Estimates from a network trained on simulations for known or invented materials (not simulated directly):

| crystal | symmetry | functional | birefringence Δn |
|---|---|---|---|
| BaCdP2O7 | P-1, no. 2 | ML-DFT-r2SCAN | 0.032 |
| Ti4Mn3CdPb2O14 | Im-3, no. 204 | ML-r²SCAN and HSE06 | 0.000 |
| Co2BrNO6 | R32, no. 155 | ML-r²SCAN+U | 0.187 |
| K2CeV5Fe3O20 | P-1, no. 2 | ML-DFT-HSE06 | 0.116 |